Importantly, the ML-estimated κ_L of Al$_{3}$GaSb$_{4}$ is 27.0 W/m·K.
Importantly, the ML-estimated κ_L of SCrTe3 (R-3) is 2.12 W/m·K.
Importantly, the ML-estimated κ_L of CaP$_{2}$Sr$_{2}$ is 2.87 W/m·K.